Estimated by a model fitted to DFT

diamond cubic Si in Fd-3m, cubic, P on a lattice site paired with vanadium in an interstitial position
functional: ML-estimated DFT-HSE06
binding energy E_b for neutral pair from neutral constituents (energy cost of separating the pair): 0.51 eV

cubic diamond (C), Be on a lattice site paired with Be on a lattice site
functional: surrogate DFT-HSE06
binding energy E_b for Be_C^{-} + Be_C^{0} ⇌ (Be_C-Be_C)^{-} (energy cost of separating the pair): 3.39 eV

rutile SnO2 in P42/mnm, Mn on Sn's site next to interstitial Ni
functional: ML-DFT-HSE06
binding energy E_b for E_F at the CBM (energy cost of separating the pair): 0.97 eV

cubic Sc2O3 in Ia-3, cubic, S diffusing interstitially, bixbyite, neutral
functional: surrogate DFT-r2SCAN
migration barrier: 1.43 eV